Values estimated by a neural network for real and hypothetical materials.

Calculations on amorphous As3Ge6Si8Ga83 with ML-r2SCAN+D3 (remark: a learned potential made the glass) yield a ΔEf of -0.52 eV atom⁻¹.

With ML-r2SCAN, we obtain for amorphous Si47La39Al14 oxynitride with 20% N (remark: a learned potential made the glass) a ΔEf of -2.90 eV atom⁻¹.

Calculations on amorphous Si76Sc24 oxynitride with 36% N with ML-r2SCAN (remark: a learned potential made the glass) yield a ΔEf of -2.34 eV atom⁻¹.

With ML-r2SCAN+D3, we obtain for amorphous Sb24Ge21Se55 (remark: a learned potential made the glass) a ΔEf of -0.14 eV atom⁻¹.

Calculations on glassy GeO2–Al2O3 (75 mol% GeO2, 25 mol% Al2O3) with ML-r2SCAN (remark: a learned potential made the glass) yield a ΔEf of -2.47 eV atom⁻¹.

Calculations on glassy Si0.44Al0.37Sr0.19O1.28N0.23 with ML-r2SCAN (remark: a learned potential made the glass) yield a ΔEf of -2.79 eV atom⁻¹.

With ML-r2SCAN, we obtain for amorphous Si80Sr20 oxide (remark: a learned potential made the glass) a ΔEf of -3.00 eV atom⁻¹.

Calculations on amorphous Si17Ga5Se68Te10 with ML-r2SCAN+D3 (remark: a learned potential made the glass) yield a ΔEf of -0.23 eV atom⁻¹.

With ML-r2SCAN, we obtain for glassy TiO2–Al2O3 (69.3 mol% TiO2, 30.7 mol% Al2O3) (remark: a learned potential made the glass) a ΔEf of -2.98 eV atom⁻¹.

Calculations on glassy Si0.87Ti0.08Al0.05O1.64N0.22 with ML-r2SCAN (remark: a learned potential made the glass) yield a ΔEf of -2.67 eV atom⁻¹.

Calculations on glassy Si0.8Al0.2O1.05N0.57 with ML-r2SCAN (remark: a learned potential made the glass) yield a ΔEf of -2.20 eV atom⁻¹.

With ML-r2SCAN, we obtain for glassy Si0.87La0.09Sc0.04O1.36N0.38 (remark: a learned potential made the glass) a ΔEf of -2.53 eV atom⁻¹.

With ML-r2SCAN+D3, we obtain for glassy S33Ga28Te18As11Ge10 (remark: a learned potential made the glass) a ΔEf of -0.36 eV atom⁻¹.

With ML-r2SCAN, we obtain for amorphous Al48Si39Ti13 oxide (remark: a learned potential made the glass) a ΔEf of -3.03 eV atom⁻¹.

Calculations on glassy As69Ge25Si6 with ML-r2SCAN+D3 (remark: a learned potential made the glass) yield a ΔEf of -0.06 eV atom⁻¹.

Calculations on glassy Se76Ga16Si8 with ML-r2SCAN+D3 (remark: a learned potential made the glass) yield a ΔEf of -0.28 eV atom⁻¹.

With ML-r2SCAN, we obtain for glassy SiO2–Sc2O3–Y2O3–TiO2 (73.8 mol% SiO2, 11.9 mol% Sc2O3, 7.1 mol% Y2O3, 7.1 mol% TiO2) (remark: a learned potential made the glass) a ΔEf of -3.17 eV atom⁻¹.

Calculations on glassy Mg0.75Al0.25O0.6N0.35 with ML-r2SCAN (remark: a learned potential made the glass) yield a ΔEf of -2.07 eV atom⁻¹.

With ML-r2SCAN, we obtain for glassy La2O3–SiO2–TiO2 (32.5 mol% La2O3, 54.3 mol% SiO2, 13.2 mol% TiO2) (remark: a learned potential made the glass) a ΔEf of -3.39 eV atom⁻¹.

Calculations on glassy Al2O3–SiO2–La2O3 (35 mol% Al2O3, 54 mol% SiO2, 10.9 mol% La2O3) with ML-r2SCAN (remark: a learned potential made the glass) yield a ΔEf of -3.15 eV atom⁻¹.

With ML-r2SCAN, we obtain for glassy SiO2–La2O3–SrO (74.6 mol% SiO2, 18.3 mol% La2O3, 7.1 mol% SrO) (remark: a learned potential made the glass) a ΔEf of -3.22 eV atom⁻¹.

With ML-r2SCAN, we obtain for amorphous La66Si34 oxide (remark: a learned potential made the glass) a ΔEf of -3.47 eV atom⁻¹.

Calculations on glassy S66Ga15Si10Ge9 with ML-r2SCAN+D3 (remark: a learned potential made the glass) yield a ΔEf of -0.50 eV atom⁻¹.

Calculations on glassy SiO2–Y2O3–BaO–Al2O3 (49.7 mol% SiO2, 16.6 mol% Y2O3, 22.9 mol% BaO, 10.8 mol% Al2O3) with ML-r2SCAN (remark: a learned potential made the glass) yield a ΔEf of -3.29 eV atom⁻¹.